{"compound": "Co3Ge", "space_group": "P2", "method": "ML-r2SCAN", "B/G ratio": 2.72}
{"compound": "Sc2Se2Te", "space_group": "No. 71", "system": "Cu_Se", "method": "ML-r2SCAN+rVV10 with HSE06 band edges", "remark": "further charges may be stable", "(-1/0) CTL below the CBM [eV]": 0.26}
{"compound": "AuBa5OP2", "space_group": "No. 36", "method": "ML-r2SCAN+rVV10", "volume per atom [Å³ per atom]": 32.4}
{"compound": "Ge2O6Ta", "space_group": "No. 14", "method": "ML-r2SCAN", "crystallographic density Dx [g/cc]": 5.87}
{"compound": "fcc Pt (110)/rhombohedral Pd20Te7 (11-20) interface", "method": "ML-r2SCAN+rVV10", "shortest interatomic distance across the interface [Å]": 2.56}
{"compound": "NbO16Si7", "space_group": "No. 1", "method": "ML-HSE06", "estimated minimum vertical band gap in the presence of SOC [eV]": 2.69}
{"compound": "lanthanum nickel aluminum silicide La2Ni4AlSi3", "space_group": "No. 115", "method": "ML-r2SCAN", "average interband ε₂ between 800 and 2500 nm": 30.5}
{"compound": "trigonal Pd3P2S8 (0001)/cubic C (111) interface", "method": "ML-r2SCAN+rVV10", "interface dipole potential step ΔV [eV]": 0.11}
{"compound": "Gd3Hf6IO2", "space_group": "No. 8", "method": "ML-r2SCAN", "abs. cross section per particle volume (small sphere in water, 700–1350 nm) [μm²/μm³]": 5.22}
{"compound": "C18H14Bi4", "space_group": "No. 2", "method": "ML-r2SCAN+rVV10 shifted to the HSE06 gap", "Δn (long-wavelength limit)": 0.31}
{"compound": "Ba2Se4Te", "space_group": "No. 146", "method": "ML-r2SCAN+rVV10", "vibrational free energy at 600 K [meV atom⁻¹]": -241}
{"compound": "indium platinum fluoride In3PtF6", "space_group": "No. 148", "method": "ML-r2SCAN+U", "elastic tensor component C12 [GPa]": 34}
{"compound": "pyrochlore Hf2O7Pr2", "system": "absolute temperature 300 K", "method": "ML-r2SCAN", "phonon thermal diffusivity [mm²/s]": 0.92}
{"compound": "calcium holmium sulfide CaHo2S4", "space_group": "No. 62", "system": "absolute temperature 300 K", "method": "ML-r2SCAN+rVV10", "lattice contribution to the thermal conductivity with 100 nm grains [W/mK]": 2.06}
{"compound": "silver gallium telluride Ag3GaTe", "space_group": "No. 59", "method": "ML-r2SCAN", "maximum plasma frequency [eV]": 4.46}
{"compound": "Ca-In-Ga-Pt compound Ca9In2GaPt24", "space_group": "No. 12", "method": "ML-r2SCAN", "N(EF) [per eV per atom]": 0.498}
{"compound": "scandium tantalum carbide ScTa3C4", "space_group": "No. 65", "method": "ML-r2SCAN", "absorptive part ε2 of the complex permittivity for 633 nm light": 6.8}
{"compound": "silver hexafluorotantalate", "space_group": "No. 206", "method": "ML-r2SCAN+rVV10", "estimated dE_g/d ln V [eV]": 2.29}
{"compound": "beryllium manganese chromium selenide BeMnCr4Se8", "space_group": "No. 216", "method": "ML-r2SCAN and HSE06", "largest shear piezoelectric strain coefficient [pC/N]": 1.59}
{"compound": "H7Rb3Si", "space_group": "No. 127", "method": "ML-r2SCAN", "electron eff. mass (ab plane) [mₑ]": 0.59}
{"compound": "copper germanide Cu5Ge", "space_group": "No. 38", "method": "ML-r2SCAN", "imaginary part of the dielectric constant due to interband transitions at 0.5 eV": 84}
{"compound": "LiCuMgF6", "space_group": "P42nm", "method": "ML-r2SCAN shifted to the HSE06 gap", "index of refraction along c at a wavelength of 589 nm": 1.66}
{"compound": "BaMgOTe", "space_group": "No. 63", "method": "ML-r2SCAN+rVV10", "formation energy per atom including spin-orbit coupling [eV/atom]": -2.28}
{"compound": "Ba-Ca-Ga-Ag compound BaCaGa6Ag2", "space_group": "No. 63", "method": "ML-r2SCAN", "imaginary part of the dielectric constant due to interband transitions at 1.25 eV": 33.3}